Learned estimates of DFT results for materials that may not exist

orthorhombic TmRhGa intermetallic (space group Pnma, #62) | ML-DFT (r2SCAN) | resistivity times mean free path: 15.9 ×10⁻¹⁶ Ω m²
tetragonal Al2NP (space group P-4m2, #115) | ML-DFT (r2SCAN) | electron mass (in the ab plane): 0.275 m_e
monoclinic Ba3Al2As4 (barium aluminum arsenide) (space group C2/c, #15), As self-interstitial (As_i) | ML-hybrid DFT (HSE06) (remark: further charges may be stable) | transition level below conduction band (+1/0): 1.28 eV
monoclinic lanthanum monosilicate (La2SiO5) (space group C2/c, #15), vacancy on the Si sublattice (V_Si), in the growth limit that most favours this defect | ML-r²SCAN with HSE06 band edges (remark: further charges may be stable) | formation energy with Fermi level at valence band top (charge +1): 2.84 eV
monoclinic CuP2O7 (space group C2, #5) | ML-r²SCAN+U | distance to the next conduction band of its spin: 0.11 eV
rhombohedral K5Na5Os2O12 (potassium sodium osmium oxide) (space group R32, #155) | ML-DFT (r2SCAN) | electron density of states mass: 9.6 m_e
Mn5GeH2 (space group I4/mcm) | ML-DFT (r2SCAN) | log moment slope with log volume: 0.78
trigonal Fr3Rb6YAl2H18 (space group P3, #143) | ML-DFT (r2SCAN) | hole polaron binding: 335 meV
rhombohedral C8H12FeK2N12 (space group R-3, #148) | ML-r²SCAN+rVV10 | Debye temperature: 308 K
orthorhombic CaSr3Sn2 intermetallic (space group Pmc21, #26) | ML-DFT (r2SCAN) | hole mass (along c): 0.66 m_e
hexagonal Y6MnSn6Bi5Ir7 (space group P63/mmc, #194) | ML-r²SCAN+rVV10 | volume: 22.8 Å³/atom
orthorhombic CaSnGe2O6 (space group Cmcm, #63) | ML-DFT (r2SCAN) | electron polaron mass: 1.26 m_e